Estimates, from a fitted model

Columns: ML-estimated volume per atom [Å³]; ML-estimated formation enthalpy [eV per atom]
SrS$_2$F$_{10}$ is 15.17 -2.31
Ho8MgSb2As2S19 is 21.7 -1.57
Pb$_2$Sc$_{1.48}$Nb$_{0.52}$O$_6$ is 13.73 -2.54
La$_4$B$_2$N$_5$ is 14.98 -1.53
CsLiGeF$_6$ is 15.80 -2.99
Gd$_3$YOs is 28.0 -0.22
SC$_4$N$_4$ is 15.02 0.52
TaIr$_2$ is 15.20 -0.60
BIO is 24.8 -1.44
Ti$_{0.0207}$Mo$_{0.0023}$Cr$_{2.002}$Se$_3$ is 19.55 -0.71
InPdAsO$_6$ is 10.98 -1.27
Ce3Co3Sb4 is 22.3 -0.81
K$_4$MnAs$_2$Se$_8$ is 30.0 -0.79
K$_8$AlAg$_3$O$_4$ is 25.3 -1.00
Mg$_3$Sc$_2$Si$_3$O$_{12}$ is 10.36 -3.41
orthorhombic Co$_3$B$_4$ (Immm) is 7.75 -0.26
TlGaSe2O6 is 15.45 -1.24
Cs3Fe2Se4 is 34.2 -1.02
MnP$_2$H$_8$Se$_4$N$_4$ is 14.73 -0.42
CuAg$_6$O$_4$ is 15.87 -0.24
Fe1.84Pd0.16B is 9.59 -0.23
K$_{2.9}$Rb$_{0.1}$TeH is 31.2 -0.85
Gd$_4$Cu$_5$Ru$_6$ is 16.90 -0.18
orthorhombic I$_2$O$_7$ (P2$_1$2$_1$2$_1$) is 14.65 -0.17
LiO$_5$PV is 10.59 -2.58
Mg2.07Co0.93Mn3B2O10 is 9.79 -2.44
Pb$_2$Sc$_{1.7}$Nb$_{0.3}$O$_6$ is 13.57 -2.55
KCoSeO$_4$F is 14.63 -1.55
KMg$_2$Zn$_3$Si$_{12}$O$_{30}$ is 13.61 -2.98
SiSbPd is 19.14 -0.35
orthorhombic SbBr$_3$F$_6$ (Cmce) is 21.1 -1.47
CaZnP$_2$O$_7$ is 11.61 -2.71